Estimates for ideal, clean interfaces

Dy(0001) with a LiGa(110) overlayer by ML-predicted r²SCAN+rVV10 → separation work 1.95 J m-2
TiW(110) [bcc (110)] with a NdCd(110) overlayer by ML-predicted r²SCAN+rVV10 → separation work 2.78 J m-2
SrSe(100) with an Al(100) overlayer by ML-predicted r²SCAN+rVV10 (remark: this method failed a lab check: work of separation) → separation work 0.54 J m-2
ThRh3(100) with a CoAl(110) overlayer by ML-predicted r²SCAN+rVV10 → separation work 4.52 J m-2
LuNiSb(110) with a Nb2GaC(10-10) overlayer by ML-predicted r²SCAN+rVV10 (remark: this method failed a lab check: work of separation) → separation work 1.98 J m-2
Au2O3(110) with a Pt5Se4(001) overlayer by ML-predicted r²SCAN+rVV10 (remark: this method failed a lab check: work of separation) → separation work 1.39 J m-2
Pm-3n Nb3Pt(100) on P2/c MgWO4(110) by ML-predicted r²SCAN+rVV10 (remark: this method failed a lab check: work of separation) → separation work 2.17 J m-2
P4/nmm CuMnAs(001) on I-4 ZnGa2S4(100) by ML-predicted r²SCAN+rVV10 (remark: this method failed a lab check: work of separation) → separation work 1.4 J m-2
ScPtSb(110) with a Ca2PI(10-14) overlayer by ML-predicted r²SCAN+rVV10 → separation work 0.85 J m-2
Pm-3m TiTc(100) on Fm-3m Co2MnSn(111) by ML-predicted r²SCAN+rVV10 → separation work 5.31 J m-2
InGaP2(100) [zincblende (110)] with a NiS(02-21) overlayer by ML-predicted r²SCAN+rVV10 (remark: this method failed a lab check: work of separation) → separation work 1.14 J m-2
AgMg(110)/Li2O(110) by ML-predicted r²SCAN+rVV10 (remark: this method failed a lab check: a work of adhesion's change between two substrates) → ideal work of separation (W_sep) 1.15 J m-2
P4/mmm FePd(001) on Pnma AlO2H(100) by ML-predicted r²SCAN+rVV10 (remark: this method failed a lab check: work of separation) → separation work 0.83 J m-2
NbRh3(111) with a Rh2P(110) overlayer by ML-predicted r²SCAN+rVV10 → separation work 3.86 J m-2
rhombohedral GeTe(11-20) with a trigonal SiO2(01-11) overlayer by ML-predicted r²SCAN+rVV10 → separation work 0.39 J m-2
C2/m CoGe(100) on Fm-3m KI(100) by ML-predicted r²SCAN+rVV10 (remark: this method failed a lab check: work of separation) → separation work 0.38 J m-2
NbTe4(110) with a ScPd3(110) overlayer by ML-predicted r²SCAN+rVV10 → separation work 2.15 J m-2
VB(010) with a FeSn(10-10) overlayer by ML-predicted r²SCAN+rVV10 → separation work 3.35 J m-2
SrGa4(103) with a Hf2Ge(101) overlayer by ML-predicted r²SCAN+rVV10 → separation work 2.17 J m-2
SrTl(111) with a Hf3Si2(110) overlayer by ML-predicted r²SCAN+rVV10 → separation work 2.39 J m-2
Pb2ZrTiO6(110) [perovskite (100)] with a CoGe2(110) overlayer by ML-predicted r²SCAN+rVV10 (remark: this method failed a lab check: work of separation) → separation work 1.39 J m-2
FeNi3(100) with a LaNi2(110) overlayer by ML-predicted r²SCAN+rVV10 → separation work 3.6 J m-2
Hf(10-10) with a TbMg(100) overlayer by ML-predicted r²SCAN+rVV10 → separation work 2.69 J m-2
Mg2Sn(110) with a CaF2(110) overlayer by ML-predicted r²SCAN+rVV10 → separation work 0.77 J m-2
Sr3SnO(100) with a Pt3Ge2(101) overlayer by ML-predicted r²SCAN+rVV10 → separation work 1.98 J m-2
TiH2(101) with a W2B(101) overlayer by ML-predicted r²SCAN+rVV10 → separation work 3.83 J m-2
Fm-3m HgPo(110) on P63/mmc Ta4AlC3(0001) by ML-predicted r²SCAN+rVV10 → separation work 2.57 J m-2
CuZn(110) on Al-ended Ti3AlC2(0001) (312 MAX structure) by ML-predicted r²SCAN+rVV10 (remark: this method has passed no lab check, and failed one on pairs that react) → ideal work of separation (W_sep) 2.63 J m-2
Pb(111)/LiNbO3(11−20) by ML-predicted r²SCAN+rVV10 (remark: this method failed a lab check: a work of adhesion's change between two substrates) → ideal work of separation (W_sep) 0.36 J m-2
Pnma PtSi(100) on R3m InSe(0001) by ML-predicted r²SCAN+rVV10 (remark: this method failed a lab check: work of separation) → separation work 0.41 J m-2
PtSn(10-10) with a LaMg2(111) overlayer by ML-predicted r²SCAN+rVV10 → separation work 2.49 J m-2
P-62m SrAs(10-10) on I41/a SrZnF4(101) by ML-predicted r²SCAN+rVV10 → separation work 1.57 J m-2